Task: estimate the ML-r2SCAN with hybrid band edges result for a-Y0.9Al0.1O1.5/MoS2 monolayer (remark: a learned potential made the glass; this method failed a lab check).
Answer: electron barrier 3.48 eV

Q: What does ML-DFT (r2SCAN) give for Si16BC14N (space group No. 25)?
A: The bulk modulus is 228 GPa.

Q: What does ML-DFT (r2SCAN) give for largely disordered Cd3Ru on a-Al2O3 (remark: a learned potential made the glass; this method failed a lab check)?
A: The effective work function is 4.06 eV.

Task: estimate the ML model of the study of adsorption in HSE06 (starting from r2SCAN+rVV10's structures) result for the (1 0 2) surface of CaPdAs2 (space group No. 129).
Answer: adsorption energy of O by HSE06 -0.14 eV